Machine-learning estimates, not calculations

ML-DFT-HSE06 gives the complex formed by Li in an interstitial position and a substitutional Pd impurity (Li$_{i}$–Pd$_{Si}$) in Si a binding energy of the complex for Pd$_{Si}$ (q = -1) + Li$_{i}$ (q = +1) + e⁻ → (Pd$_{Si}$-Li$_{i}$) (q = -1) (> 0 is attractive) of 0.9 eV.

estimated DFT-HSE06 predicts that Fe on Sn's site next to Mn on Sn's site in α-SnO (P4/nmm) has a binding energy of the complex for E$_F$ at the CBM (> 0 is attractive) of 0.25 eV.